Crystal & Space group & Theory & Estimated E$_{g}$ [eV] \\
\hline
Sc$_{3}$Ti$_{3}$N$_{5}$ & P2$_{1}$/m & ML-r2SCAN & 0.00 \\